Machine-learning estimates, not calculations

- rhombohedral Bi3Se4(0001) on top of hexagonal TaS2(0001): surrogate r2SCAN+rVV10 ideal work of separation 0.3 J/m^2
- tetragonal Nb5Te4(100) on top of hexagonal TaS2(0001): surrogate r2SCAN+rVV10 ideal work of separation 0.3 J/m^2
- B1 ErAs(100) on top of cubic SrTe(100): surrogate r2SCAN+rVV10 (remark: this method failed a lab check: work of separation) ideal work of separation 0.5 J/m^2
- P63/mmc Lu(0001) on Fd-3m LaRh2(111): surrogate r2SCAN+rVV10 ideal work of separation 3 J/m^2
- B2 TmTl(100) on top of cubic TaC(100): surrogate r2SCAN+rVV10 ideal work of separation 2.7 J/m^2
- P42/n Hf3Ge(100) on Fm-3m Co(100): surrogate r2SCAN+rVV10 ideal work of separation 4.1 J/m^2
- hexagonal Pt2Ge(10-10) on top of tetragonal InBi(001): surrogate r2SCAN+rVV10 ideal work of separation 1.7 J/m^2
- hexagonal V2AlC(0001) on top of rhombohedral BaGeF6(01-12): surrogate r2SCAN+rVV10 (remark: this method failed a lab check: work of separation) ideal work of separation 1.3 J/m^2
- fcc Cu(111) on top of monoclinic Sc2Si2O7(110): surrogate r2SCAN+rVV10 (remark: this method failed a lab check: work of separation) ideal work of separation 0.7 J/m^2
- orthorhombic Y3Ge5(001) on top of orthorhombic LaLuO3(100): surrogate r2SCAN+rVV10 (remark: this method failed a lab check: work of separation) ideal work of separation 1.1 J/m^2
- cubic VH2(111) on top of trigonal MgBe2N2(0001): surrogate r2SCAN+rVV10 (remark: this method failed a lab check: work of separation) ideal work of separation 2.2 J/m^2
- orthorhombic Sc2S3(001) on top of half-Heusler HoNiSb(110): surrogate r2SCAN+rVV10 ideal work of separation 1.2 J/m^2
- B2 LiTl(110) on top of rhombohedral MgCN2(01-12): surrogate r2SCAN+rVV10 (remark: this method failed a lab check: work of separation) ideal work of separation 0.5 J/m^2
- hexagonal Sm(0001) on top of hexagonal AlN(10-10): surrogate r2SCAN+rVV10 (remark: this method failed a lab check: work of separation) ideal work of separation 2.4 J/m^2
- cubic FeRh(110) on top of trigonal Zr5Te6(11-20): surrogate r2SCAN+rVV10 ideal work of separation 2.2 J/m^2
- trigonal Ta2C(01-11) on top of hexagonal Nd(0001): surrogate r2SCAN+rVV10 ideal work of separation 2.7 J/m^2